formula	method	remark	per-atom formation energy [eV per atom]
a-MgO-SiO2-Al2O3 (molar ratio 68:30.5:1.5)	ML-r2SCAN+rVV10	a learned potential made the glass	-3.0
a-ZnO-SnO2-Ga2O3 (molar ratio 61.8:33.5:4.7)	ML-r2SCAN+rVV10	a learned potential made the glass	-1.7
amorphous Si63Ti37 oxide	ML-r2SCAN+rVV10	a learned potential made the glass	-3.1
a-Ge0.41Hf0.4Al0.19O0.76N0.76	ML-r2SCAN+rVV10	a learned potential made the glass	-1.9
amorphous Co67W18B8Ge7 alloy	ML-DFT-r2SCAN	a learned potential made the glass	0.2
a-Al2O3-ZnO-TiO2 (23.3 mol% ZnO and 10 mol% TiO2, balance Al2O3)	ML-r2SCAN+rVV10	a learned potential made the glass	-3.1
a-Sb76Te24	ML-r2SCAN+rVV10	a learned potential made the glass	0.1
amorphous Al67Mg26Ti7 oxide	ML-r2SCAN+rVV10	a learned potential made the glass	-3.2